1. amorphous Ni47Sc30La23 oxide: ML-r²SCAN+rVV10 (remark: a learned potential made the glass) density 5.4 g/cm³
2. Sc₂AuIn (Fm3̄m, cubic): ML-r²SCAN resistivity at 300 K 41 μΩ cm